Estimates, from a fitted model

For each compound: ML-estimated bandgap [eV]; ML-estimated bulk modulus [GPa]; ML-estimated volume per atom [Å³]; ML-estimated Debye temperature θ_D [kelvin]; ML-estimated thermal conductivity κ [W/(m K)]
BaMnSO 2.33, 58, 21, 260, 2.0
Ba2V3Se5O18 2.38, 43.1, 14.7, 305, 1.3
Sb5ClO7 3.10, 30.0, 17.8, 239, 1.4
CsTiPO4 3.29, 47.0, 16.3, 335, 1.5
Cd0.64Hg0.36Te 0.63, 40.2, 34, 148, 1.1
Ca0.02Sr0.98TaNO2 2.16, 184, 13.0, 479, 4.6
Li0.96Na0.04Cl 8.98, 33.5, 17.4, 406, 2.8
Ba(CsSe)2 3.59, 18.3, 42, 135, 0.8
tetragonal Si0.4Zr0.6O2 (P41212) 6.16, 205, 11.0, 668, 6.3
R-3m Zn2Tb3Sb3O14 4.10, 168, 12.3, 454, 2.4
Zn3BAs3 1.26, 68, 19.2, 305, 3.7
Rb2EuPbBr6 2.31, 16.5, 39, 126, 0.50
Ba3.06La0.33Bi1.94Sn0.67S8 1.60, 40.9, 28, 221, 0.51
Sc2MoO6 3.30, 168, 11.6, 552, 5.8
Li2Te0.9Ge0.1WO6 3.99, 57, 12.1, 343, 1.5
Y1.17Bi0.83S3 1.32, 54, 24, 252, 0.9